# Machine-learning estimates for possibly hypothetical materials (not calculations)

| formula | space group | functional | remark | result |
|---|---|---|---|---|
| a-Al0.68P0.32O0.73N0.73 | - | ML-r2SCAN with HSE06's shift | a learned potential made the glass; this method failed a lab check | estimated E_Tauc 4.90 eV |
| orthorhombic NaGe2N3 | Cmc21, orthorhombic | ML-r2SCAN+rVV10 | - | bulk elastic modulus 151 GPa |